Estimated by a model fitted to DFT

## wurtzite AlN in P63mc, As on N's site next to Cl on N's site
surrogate HSE06 results
E_bind (neutral pair from neutral constituents, positive means attraction): 0.3 eV

## 4H-silicon carbide in P6₃mc, complex of Al substituting for Si and Ti substituting for C
ML-estimated HSE06 results
remark: shallow levels aren't counted
(0/1-) CTL above the VBM: 1.82 eV

## AlAs in F-43m, Re migration by the vacancy mechanism, zinc-blende, on Al's site, paired with a vacancy of Al, charge -4
estimated r²SCAN results
migration barrier: 2.27 eV

## theta-Al2O3 in C2/m, As on O's site next to Ca on Al's site
ML-estimated HSE06 results
E_bind (As_{O}¹⁻ + Ca_{Al}¹⁻ -> (As_{O}–Ca_{Al})²⁻, positive means attraction): -0.63 eV

## wurtzite gallium(III) nitride, complex of C substituting for N and Fe at an interstitial site
ML-estimated HSE06 results
remark: shallow levels aren't counted
(1+/0) CTL above the VBM: 1.86 eV

## 2H-molybdenum disulphide in P6₃/mmc, complex of B substituting for Mo and F substituting for S
estimated HSE06 results
remark: shallow levels aren't counted
(0/1-) CTL above the VBM: 0.29 eV

## IGZO in P2/m, complex of B substituting for Zn and Li substituting for Ga, alloy with ordered site occupancy
ML-estimated HSE06 results
E_bind (B_{Zn}¹⁺ + Li_{Ga}⁰ -> (B_{Zn}–Li_{Ga})¹⁺, positive means attraction): 0.58 eV

## HfO2 in Pca21, Li on Hf's site next to interstitial Cu
ML-predicted HSE06 results
remark: shallow levels aren't counted
(2-/4-) CTL above the VBM: 5.64 eV